Properties predicted by machine learning for materials that may not exist.

We ran ML-r²SCAN+rVV10 on olivine-type Mn2SnSe4 and found that its vibrational free energy at 100 K is 19 meV/atom.
When ordered Ca2Hf0.5Ti0.5O4 (C2) is calculated with ML-r2SCAN, the dE_g/dP is 12 meV/GPa.
We ran ML-r2SCAN on Nb2TaAlB8 (P6/mmm) and found that its absorptive part of the interband relative permittivity at 1 eV is 35.
We ran ML-r2SCAN on MoSb2S (C2/m) and found that its P-wave velocity VP is 3.9 km/s.
When BaYO(BO3) (Ama2) (temp. 300 K) is calculated with ML-r2SCAN, the frequency at 90% cumulative lattice thermal conductivity is 218 cm^-1.
We ran ML-r²SCAN+U on AcPdSbO6 (C2/c) and found that its conduction-band density-of-states effective mass is 5 m_0.
When Na2BiScTe4 (P2/m) is calculated with ML-HSE06, the predicted direct gap Eg,dir with spin-orbit coupling included is 1.4 eV.
We ran ML-r2SCAN on NdGdF6 (P21) and found that its energy offset between the first and second valence bands is 0.01 eV.
We ran ML-r2SCAN on Mg5BiH3Pd2O12 (P-1) and found that its band center of the strongest IR absorption is 1432 cm^-1.
We ran ML-r²SCAN+rVV10 on Pm-3m AuZn(111) on Cmcm SrSn(001), fit 3 and found that its interfacial contact potential is 1.3 eV.
We ran ML-r2SCAN on Ba6Os2SN6 (10-11) (R-3) and found that its scalar surface stress ½ Tr f (positive if tensile) is 0.3 N/m.
When Cs2CrF5 (P2_1/c) is calculated with ML-r²SCAN+U and HSE06, the band center of the strongest IR absorption is 548 cm^-1.